Estimates, from a fitted model

For each compound: ML-estimated band gap energy [electron volts]; ML-estimated thermal conductivity [W/(cm K)]; ML-estimated formation enthalpy [eV/atom]
Cr5.8CdGa2Mo0.2O8 1.49, 0.036, -1.84
gallium bismuth selenide Ga0.9Bi0.1Se 1.70, 0.021, -0.74
LaY2IO4 4.56, 0.031, -3.56
potassium lithium cadmium phosphide K0.7Li0.3Cd4P3 1.06, 0.021, -0.32
Ba4In0.6Ga0.4AgSe6 2.22, 0.0061, -1.70
Sm2GeS2O9 5.51, 0.020, -2.48
barium titanium tin oxide BaTi0.94Sn0.06O3 3.24, 0.032, -3.40
O5PScTa2 1.29, 0.029, -2.92
Zn2N3I 3.24, 0.032, 0.00
copper cadmium chloride Cu0.95Cd0.05Cl2 2.23, 0.017, -0.76
Na24H16S3 4.17, 0.036, -0.51
Ga0.8Zn0.3P0.7S0.2 2.15, 0.09, -0.61
CrSbS2.4Se0.6 0.83, 0.013, -0.59
Y3ScS6 (Cmc21) 2.24, 0.019, -2.35
sodium palladium copper sulfide Na2PdCuS4 1.22, 0.016, -0.66
GaSb0.4As0.6 0.80, 0.12, -0.32
La2Ge2S7 2.71, 0.011, -1.42
Ba3In2As4O16 3.55, 0.021, -2.18
copper aluminum iron oxide CuAl0.4Fe0.6O2 (R-3m) 1.92, 0.049, -1.76
Sn2HfSe6 0.99, 0.030, -0.77
Cs0.9K0.1Br 6.90, 0.0066, -2.10
copper silver selenide Cu0.4Ag1.6Se 0.52, 0.0028, -0.16
Ca6FeC2N7 1.86, 0.033, -0.92
La2Cu2WSeO2 1.43, 0.027, -1.80